Learned estimates of DFT results (not simulated directly).

[ML-DFT-r2SCAN] La2MgAu3Sn4(111) (space group #115): work function φ = 3.93 eV
[ML-r2SCAN+rVV10] Hf-doped Y2O3 glass (18 cation % Hf) (remark: a learned potential made the glass): ΔEf = -3.77 eV atom⁻¹
[ML-DFT-HSE06] SrPtCl6 (space group #166): predicted electronic band gap = 2.71 eV
[ML-DFT-r2SCAN] interface between LaPb3 and ZnO(10-10): specific interfacial energy = -1.58 J/m2
[ML-r2SCAN+rVV10] orthorhombic perovskite-structured NaTaO3(001)/Co(0001) interface (remark: this method failed a lab check): interface separation energy = 1.19 J/m2
[ML-r2SCAN+rVV10 with HSE06 band edges] sinoite-structured Si2N2O(110)/Os(0001) interface: n-type Schottky barrier = 4.31 eV
[an ML model of the study of a defect (r2SCAN+rVV10, against HSE06's band edges)] CaGeTe2 (space group Pm), Se on Te's site (remark: further charges may be stable): defect formation energy at mid-gap under the most favorable growth conditions = 0.12 eV
[ML-r2SCAN+U] Li2V3O5 (space group #76): electron effective mass = 9.0 mₑ
[ML-r2SCANh] TmCuSe2 (space group P3m1): εs = 13.8
[ML-DFT-r2SCAN] ZnHfN2 (space group R-3m), (10-14) surface: ionization potential = 4.33 eV
[ML-r2SCAN with HSE06 band edges] interface between HfNi2Si2 and AlGaN2(10-10) (remark: this method failed a lab check): n-type Schottky barrier = 1.29 eV
[ML-DFT-r2SCAN] Ti-Mg-La-Si-O glass (cation ratio Ti:Mg:La:Si = 63:20:11:6) (remark: a learned potential made the glass): formation energy E_f = -3.00 eV atom⁻¹
[ML-r2SCAN with HSE06's shift] Al-P-O glass (cation ratio Al:P = 73:27) (remark: a learned potential made the glass; this method failed a lab check): predicted Tauc band gap = 6.40 eV
[ML-DFT-r2SCAN] SnGeS2 (space group Pmc21): predicted electronic band gap = 1.16 eV
[ML-DFT-r2SCAN] Bi2O(CN2)2 (space group #15) (remark: without LO-TO splitting): highest Γ-point phonon frequency = 2033 cm-1
[ML-r2SCAN with hybrid band edges] a-Ti0.8Sc0.2O1.9–In2AsP interface (remark: a learned potential made the glass; this method failed a lab check): conduction band discontinuity (Ti0.8Sc0.2O1.9 relative to In2AsP) = 1.72 eV
[ML-r2SCAN+rVV10] Si-Na-O glass (cation ratio Si:Na = 62:38) (remark: a learned potential made the glass): modulus of elasticity = 50.9 GPa
[ML-r2SCAN+rVV10] bilayer ThNI (remark: this method failed a lab check): separation energy per unit area = 0.277 J/m2
[ML-r2SCAN+rVV10 with HSE06 band edges] CaI2(0001) on KCl(100): ΔEv (CaI2 relative to KCl) = 0.46 eV
[ML-r2SCAN+rVV10] germanium-silicon-tellurium-sulfur glass (34 at.% Ge, 7 at.% Si, 54 at.% Te and 5 at.% S) (remark: a learned potential made the glass): ΔEf = 0.02 eV atom⁻¹
[ML-r2SCAN+rVV10] NaK2Sb(111) (space group #225): ionization potential = 2.21 eV
[ML-r2SCAN+U] Ce6AmCo2Cu4O17 (space group #47): bulk elastic modulus = 152 GPa
[ML-DFT-r2SCAN] Rb3B6H12Se4I (space group P63mc), at 300 K: κ_lat without phonon-isotope scattering = 0.58 W m⁻¹ K⁻¹
[ML-DFT-r2SCAN] CaPd4Al (space group P4/mmm), Pd and Ca on each other's sites, charge: 0: formation energy of a close antisite pair = 2.30 eV